ML-HSE06 gives a (001)-oriented surface of CuFeO₂ (cuprous ferrite) in Amm2 (from the bulk band edges) a valence band maximum below the vacuum level of 5.64 eV. ML-r2SCAN+U gives a (101̄0)-oriented surface of Fr₃V₃O₈ in P3̄m1 (from the bulk band edges) a valence band maximum below the vacuum level of 3.31 eV. ML-r²SCAN predicts that a (010)-oriented surface of KNaP₆ in P1 (from the bulk band edges) has a valence band maximum below the vacuum level of 4.03 eV. ML-r2SCAN+rVV10 gives a (001)-oriented surface of Fr₂AgNbS₄ in Fddd (from the bulk band edges) a valence band maximum below the vacuum level of 4.89 eV. ML-r²SCAN gives the (10-12) surface of Sr2SnF8 in P-3m1 (from the bulk band edges) a valence band maximum below the vacuum level of 9.32 eV. ML-HSE06 gives a (111̄)-oriented surface of NaH₂S₃ in P1 (from the bulk band edges) a valence band maximum below the vacuum level of 5.83 eV. ML-r²SCAN predicts that a (101̄2)-oriented surface of La₃BeInS₇ in P6₃ (from the bulk band edges) has a valence band maximum below the vacuum level of 5.41 eV. ML-r²SCAN gives a (110)-oriented surface of CdLa₂Se₄ in Fd3̄m (from the bulk band edges) a valence band maximum below the vacuum level of 5.64 eV. ML-r²SCAN gives a (010)-oriented surface of Sc₂SiWO₈ in Cmmm (from the bulk band edges) a valence band maximum below the vacuum level of 7.37 eV. ML-HSE06 gives a (221)-oriented surface of MgCdSe₂ in C2/c (from the bulk band edges) a valence band maximum below the vacuum level of 5.77 eV. ML-HSE06 predicts that a (100)-oriented surface of ScSnVO₆ in P4₂nm (from the bulk band edges) has a valence band maximum below the vacuum level of 8.64 eV. ML-HSE06 predicts that a (0001)-oriented surface of B₂O₃ (boron trioxide) in R3̄ (from the bulk band edges) has a valence band maximum below the vacuum level of 8.83 eV. ML-r²SCAN predicts that the (10-1) surface of C2H4N4O2S2 in P21/c (from the bulk band edges) has a valence band maximum below the vacuum level of 6.31 eV. ML-HSE06 predicts that a (102̄)-oriented surface of MgGeO₃ (magnesium metagermanate) in P2₁/c (from the bulk band edges) has a valence band maximum below the vacuum level of 8.45 eV. ML-r²SCAN predicts that a (010)-oriented surface of Ba₂TmNbO₆ in P2₁/c (from the bulk band edges) (remark: 4f levels left out) has a valence band maximum below the vacuum level of 6.25 eV. ML-r2SCAN+U gives a (001)-oriented surface of FeVO₄ (ferric vanadate) in Cmcm (from the bulk band edges) a valence band maximum below the vacuum level of 7.23 eV.